Compound; Method; Remark; ρ [g/cm^3]
amorphous As36Sb36Te21Ni7; ML-r²SCAN+rVV10; a learned potential made the glass; 5.76
W61Mg23Si16 amorphous alloy; ML-r2SCAN meta-GGA; a learned potential made the glass; 12.10
a-Bi15Ge41Se44; ML-r²SCAN+rVV10; a learned potential made the glass; 5.30
a-(HfO2)0.868(Al2O3)0.058(TiO2)0.074; ML-r²SCAN+rVV10; a learned potential made the glass; 8.63
a-(ZnO)0.76(WO3)0.1(BaO)0.09(GeO2)0.05; ML-r²SCAN+rVV10; a learned potential made the glass; 5.84
amorphous Si15Se47Te38; ML-r²SCAN+rVV10; a learned potential made the glass; 4.50
amorphous W41Nb59; ML-r2SCAN meta-GGA; a learned potential made the glass; 12.27
a-Si14Se20S66; ML-r²SCAN+rVV10; a learned potential made the glass; 2.41
a-(Ta2O5)0.351(SiO2)0.649; ML-r²SCAN+rVV10; a learned potential made the glass; 5.01
a-Zr40Te20Se22S18; ML-r²SCAN+rVV10; a learned potential made the glass; 5.42
a-As23Te10Se67; ML-r²SCAN+rVV10; a learned potential made the glass; 4.52
a-W73Y21N6; ML-r2SCAN meta-GGA; a learned potential made the glass; 13.60